# Approximate values from a learned model for possibly hypothetical materials (not simulated directly)

N substituting for Te in TiSrTeO6 in P312 was studied in ML-r²SCAN with HSE06 band edges (remark: further charges may be stable), where its transition level ε(0/-) measured from the VBM equals 2.20 eV.